Within ML-r2SCAN+rVV10, a F$\bar{4}$3m GaN(100)/I4/mmm Pt$_2$Si(100) stack (remark: this method failed a lab check) is found to have a work of separation per unit area of 3.54 J/m². Within ML-r2SCAN+rVV10, a Fm$\bar{3}$m HfN(100)/Pnma Ni$_2$Si(001) stack (remark: this method failed a lab check) is found to have a work of separation per unit area of 3.12 J/m². P3121 GaPO4(0001) on P-4m2 InGaSb2(100) [zincblende (110)] was studied in ML-r2SCAN+rVV10 (remark: this method failed a lab check), where its work of separation per unit area equals 1.07 J/m². an I4$_1$/amd Sn(100)/Fm$\bar{3}$m BaO(100) stack was studied in ML-r2SCAN+rVV10 (remark: this method failed a lab check), where its work of separation per unit area equals 0.68 J/m². I4/m Zr5Te4(110) on Fm-3m CdF2(110) was studied in ML-r2SCAN+rVV10 (remark: this method failed a lab check), where its work of separation per unit area equals 1.38 J/m². a Cmce Bi$_2$TeO$_6$(010)/I4/mcm CuAl$_2$(101) stack was studied in ML-r2SCAN+rVV10 (remark: this method failed a lab check), where its work of separation per unit area equals 3.50 J/m². a P6$_3$/mmc Ti(0001)/P$\bar{4}$m2 HgCdTe$_2$(112) [zincblende (110)] stack, lattice match 3 was studied in ML-r2SCAN+rVV10 (remark: this method failed a lab check), where its work of separation per unit area equals 2.33 J/m². Within ML-r2SCAN+rVV10, Pnma Ni2Ge(001) on P41212 SiO2(101), fit 2 (remark: this method failed a lab check) is found to have a work of separation per unit area of 2.09 J/m². an I4/mcm W$_5$Si$_3$(110)/F$\bar{4}$3m TbNiSb(100) stack was studied in ML-r2SCAN+rVV10 (remark: this method failed a lab check), where its work of separation per unit area equals 2.99 J/m². a R$\bar{3}$m Bi(0001)/R3m MoS$_2$(0001) stack was studied in ML-r2SCAN+rVV10 (remark: this method failed a lab check), where its work of separation per unit area equals 0.32 J/m². a P4/mmm TiAl(110)/Immm CsS(011) stack was studied in ML-r2SCAN+rVV10 (remark: this method failed a lab check), where its work of separation per unit area equals 1.09 J/m². a C2/c SnNb$_2$O$_6$(100)/I$\bar{4}$ Ni$_3$P(110) stack was studied in ML-r2SCAN+rVV10 (remark: this method failed a lab check), where its work of separation per unit area equals 0.87 J/m².